# A fitted model's guesses for materials that may not exist (not first-principles results)

When a PdCoO2 contact on InAs(110) is calculated with ML-r2SCAN, the interface energy is -1.38 J/m².
When Ta6PdSn (No. 200) is calculated with ML-r2SCAN, the plasma frequency is 3.21 eV.
When a-(Ta2O5)0.274(MgO)0.382(SiO2)0.344 is calculated with ML-HSE06 (remark: a learned potential made the glass), the predicted band gap (tail states included) is 4.99 eV.
When Al2GeTe (No. 11) is calculated with ML-r2SCAN, the κL (avg., isotopically pure, 300 K, r2SCAN-BTE) is 13.5 W m⁻¹ K⁻¹.
We ran ML-HSE06 on a learned potential's paths on Rb migration by the vacancy mechanism in Rb2LiTePO7 (Cc) (charge: 2, path: the easiest) and found that its migration barrier is 0.55 eV.
When the Na(100)/Gd3NbO7(010) contact is calculated with ML-r2SCAN+rVV10 with HSE06 band edges (remark: this method failed a lab check; 4f levels left out), the ΦBn is 0.49 eV.
When monolayer WS2 on Ta2Se is calculated with ML-r2SCAN+rVV10 with HSE06 band edges (remark: this method failed a lab check), the ΦBn is 0.25 eV.
We ran ML-r2SCAN on SmAuIn (P-62m) and found that its G is 39.9 GPa.